# A fitted model's guesses for materials that may not exist (not simulated directly)

ML-r2SCAN+rVV10 predicts that non-crystalline Si0.63B0.37O1.815 (remark: a learned potential made the glass) has an energy of formation from the elements of -2.82 eV per atom. ML-r²SCAN predicts that a film of MgEr on O-terminated diamond(111) has a γ_int of -6.75 J m-2. ML-r2SCAN+U predicts that monoclinic Ba3 Fe2 O11 Sr2 V1 (space group Pm) has a formation enthalpy of -2.67 eV per atom. ML-r²SCAN predicts that the Ni(Cr) alloy at 550 K has a Gibbs free energy of grain boundary segregation of -0.18 eV. ML-r2SCAN+rVV10 predicts that monoclinic Cl7 Pr1 Zr1 (space group Pc) has an average electron effective mass of 6.7 m0. ML-r2SCAN+rVV10 with HSE06 band edges predicts that ZrC(100)/1L GaS (remark: this method failed a lab check) has an electron barrier height of 0.35 eV. ML-r²SCAN predicts that the orthorhombic B3 Na1 O5 (120) surface (space group Pna21) (from the bulk band edges) has an IP of 7.62 eV. ML-r²SCAN gives tetragonal Hf2 Rh3 Sc1 (space group P4/mmm) an estimated E_gap of 0.00 eV. ML-r2SCAN+U gives Ba3Fe2Ta6S21 (space group C2/c) an effective hole mass of 3.6 m0. ML-r²SCAN gives rhombohedral Ge2 In1 La1 Pd4 (space group R-3m) a plasma frequency ω_p of 5.08 eV. ML-HSE06+D3 predicts that Hf2BiP (space group R3m) has an estimated E_gap of 0.00 eV. ML-r²SCAN predicts that the cubic Al1 C1 Nd3 (100) surface (space group Pm-3m) has a γ_surf of 0.90 J m-2.